# Predictions of a model fitted to DFT for possibly hypothetical materials (not calculations)

## orthorhombic Al1 Cu1 Te3 Zn1 [C222$_1$], temperature: 300
ML-r2SCAN results
r2SCAN-BTE orientationally averaged lattice thermal conductivity at 300 K in the isotopically pure limit: 10.3 W/mK

## Cr(110)/rock salt-type MgO(001) interface
ML-r2SCAN+rVV10 with HSE06 band edges results
Schottky barrier Φ$_n$: 2.91 eV

## triclinic Al3 Cd4 Cl10 S4 Si1 [P1], (1 1 0) face, from the bulk band edges
ML-r2SCAN+rVV10 results
ionization potential: 5.84 eV

## interface between Mo$_3$Sn and amorphous Al$_2$O$_3$
ML-r2SCAN results
remark: a learned potential made the glass; this method failed a lab check
EWF: 4.22 eV